Machine-learning estimates, not calculations

## sapphire (alumina), C–Te complex (C(Al)–Te(O))
estimated DFT-HSE06 results
Eb (C(Al) (q = +1) + Te(O) (q = 0) → (C(Al)-Te(O)) (q = +1), positive if bound): 2.43 eV

## zinc-blende gallium phosphide (F-43m), migration of the W interstitial, q=0
surrogate DFT-r2SCAN results
migration barrier: 1.22 eV

## wurtzite zinc oxide (P6_3mc), migration of the Fe interstitial, q=0
ML-predicted DFT-r2SCAN results
migration barrier: 0.67 eV

## BAs (F-43m), Be migration by the interstitial mechanism, zinc-blende, charge 0
surrogate DFT-HSE06 results
migration barrier: 1.08 eV

## rutile germanium dioxide, K–Sn complex (K(Ge)–Sn(Ge))
estimated DFT-HSE06 results
Eb (K(Ge) (q = -2) + Sn(Ge) (q = 0) → (K(Ge)-Sn(Ge)) (q = -2), positive if bound): 0.06 eV

## zinc-blende GaAs (F-43m), Fe on Ga's site next to interstitial Li
surrogate DFT-HSE06 results
remark: shallow levels aren't counted
(+1/0) CTL below the CBM: 1.22 eV

## zinc-blende SiGe (F-43m), Li–Sn complex (Li(Ge)–Sn(Ge)), chemically ordered alloy
ML-estimated DFT-HSE06 results
Eb (neutral defects, positive if bound): 0.31 eV

## wurtzite GaN (P63mc), Be on Ga's site next to La on Ga's site
ML-estimated DFT-HSE06 results
Eb (Be(Ga) (q = -1) + La(Ga) (q = 0) → (Be(Ga)-La(Ga)) (q = -1), positive if bound): 0.36 eV

## zinc-blende ZnS, Be–Ga complex (Be(Zn)–Ga(Zn))
ML-DFT-HSE06 results
Eb (Be(Zn) (q = 0) + Ga(Zn) (q = +1) → (Be(Zn)-Ga(Zn)) (q = +1), positive if bound): 0.11 eV

## alpha-quartz silica (P3_221), Sn–C complex (Sn(Si)–C(i))
ML-predicted DFT-HSE06 results
remark: shallow levels aren't counted
(0/-1) CTL above the VBM: 5.18 eV

## cubic diamond (carbon), Sb–C complex (Sb(C)–C(i))
estimated DFT-HSE06 results
Eb (Sb(C) (q = +1) + C(i) (q = -1) → (Sb(C)-C(i)) (q = 0), positive if bound): 3.81 eV

## monoclinic gallium oxide, F–Ga complex (F(O)–Ga(O))
estimated DFT-HSE06 results
Eb (F(O) (q = +1) + Ga(O) (q = +3) → (F(O)-Ga(O)) (q = +4), positive if bound): -0.72 eV

## diamond cubic silicon (Fd-3m), Cl–Cr complex (Cl(Si)–Cr(i))
estimated DFT-HSE06 results
remark: shallow levels aren't counted
(+2/+1) CTL above the VBM: 0.16 eV

## β-Si3N4 (P63/m), P on Si's site next to S on N's site
ML-DFT-HSE06 results
remark: shallow levels aren't counted
(+2/0) CTL above the VBM: 2.56 eV

## tetragonal strontium titanate (I4/mcm), Na–P complex (Na(Sr)–P(O))
estimated DFT-HSE06 results
remark: shallow levels aren't counted
(0/-2) CTL above the VBM: 2.2 eV

## anatase titanium dioxide (I4_1/amd), migration of the vanadium interstitial, q=+3
estimated DFT-r2SCAN results
migration barrier: 1.15 eV

## hafnon (hafnium silicate), Sr dopant on a Hf site neighboring the vanadium interstitial
ML-DFT-HSE06 results
remark: shallow levels aren't counted
(-1/-2) CTL above the VBM: 5.8 eV

## IGZO (InGaZnO4) (P2/m), Y–vacancy complex (Y(In)–V(Ga)), chemically ordered alloy
ML-predicted DFT-HSE06 results
remark: shallow levels aren't counted
(+1/0) CTL above the VBM: 0.63 eV

## h-boron nitride (P6_3/mmc), S–Na complex (S(N)–Na(i))
estimated DFT-HSE06 results
remark: shallow levels aren't counted
(+2/+1) CTL above the VBM: 3.22 eV

## orthorhombic disilicon dinitride oxide (Cmc2_1), migration of the Mn interstitial, q=+3
ML-estimated DFT-r2SCAN results
migration barrier: 0.58 eV

## hafnium oxide (HfO2) (Pca2_1), Mg–Na complex (Mg(Hf)–Na(Hf))
surrogate DFT-HSE06 results
Eb (Fermi level in the middle of the gap, positive if bound): -0.85 eV

## tungstenite (tungsten disulfide) (P6_3/mmc), Al–Sr complex (Al(W)–Sr(W))
estimated DFT-HSE06 results
remark: shallow levels aren't counted
(0/-1) CTL above the VBM: 0.15 eV

## monoclinic ZrO2 (P21/c), La on Zr's site next to a vacancy of Zr
ML-predicted DFT-HSE06 results
Eb (La(Zr) (q = -1) + V(Zr) (q = -4) → (La(Zr)-V(Zr)) (q = -5), positive if bound): -0.16 eV

## zirconium silicate (ZrSiO4) (I4_1/amd), Mg–Mg complex (Mg(Si)–Mg(Zr))
estimated DFT-HSE06 results
remark: shallow levels aren't counted
(-2/-3) CTL above the VBM: 2.37 eV